Estimated by a model fitted to DFT

Calculations on Fe4N (111) [Pm-3m] on a Rh (111) [Fm-3m] substrate with ML-r2SCAN+rVV10 yield an interface separation energy of 5.8 J m-2.
With ML-r2SCAN+rVV10, we obtain for MoP (0001) [P-6m2] on a TaSb2 (10-1) [C2/m] substrate an interface separation energy of 2.7 J m-2.
With ML-r2SCAN+rVV10, we obtain for Pd2B (010) [Pnnm] on a Mg (10-10) [P6_3/mmc] substrate an interface separation energy of 2.5 J m-2.
Calculations on IrGe4 (10-10) [P3_121] on a NbAs (101) [I4_1md] substrate with ML-r2SCAN+rVV10 yield an interface separation energy of 2.3 J m-2.
Calculations on Hf3Al3C5 (0001) [P6_3/mmc] on a NbIr3 (100) [Pm-3m] substrate with ML-r2SCAN+rVV10 yield an interface separation energy of 4.9 J m-2.
Calculations on Th (100) [Fm-3m] on a Mo3Al2C (100) [P4_132] substrate with ML-r2SCAN+rVV10 yield an interface separation energy of 3.9 J m-2.
With ML-r2SCAN+rVV10, we obtain for CoPt (100) [P4/mmm] on a TlSbTe2 (11-20) [R-3m] substrate (remark: this method failed a lab check: work of separation) an interface separation energy of 1.9 J m-2.
Calculations on HfC (100) [Fm-3m] on a TbHg (110) [Pm-3m] substrate with ML-r2SCAN+rVV10 yield an interface separation energy of 2.1 J m-2.
With ML-r2SCAN+rVV10, we obtain for PdSi (101) [Pnma] on a CaZn2P2 (0001) [P-3m1] substrate (remark: this method failed a lab check: work of separation) an interface separation energy of 1.3 J m-2.
Calculations on Sc2O2S (0001) [P6_3/mmc] on a NaInSe2 (01-12) [R-3m] substrate with ML-r2SCAN+rVV10 yield an interface separation energy of 0.2 J m-2.
With ML-r2SCAN+rVV10, we obtain for Fe (110) [Im-3m] on an YB2 (10-11) [P6/mmm] substrate an interface separation energy of 3.8 J m-2.
With ML-r2SCAN+rVV10, we obtain for MgPd (110) [Pm-3m] on a Gd2BiO2 (103) [I4/mmm] substrate an interface separation energy of 1.4 J m-2.